V3FeSiNi2Ru3 (P-42m) by ML-r2SCAN meta-GGA -> ε<sub>2</sub> at 5 eV excluding the intraband (Drude) term 10.1
Zn<sub>6</sub>Fe<sub>3</sub>Au<sub>4</sub> (#164) by ML-r2SCAN meta-GGA -> ε<sub>2</sub> at 5 eV excluding the intraband (Drude) term 6.13
Ca<sub>2</sub>LaCu<sub>2</sub>Zn<sub>2</sub>Sb<sub>4</sub> (#71) by ML-r2SCAN meta-GGA -> ε<sub>2</sub> at 5 eV excluding the intraband (Drude) term 8.13
La<sub>2</sub>Al<sub>6</sub>Sn (#156) by ML-r2SCAN meta-GGA -> ε<sub>2</sub> at 5 eV excluding the intraband (Drude) term 6.16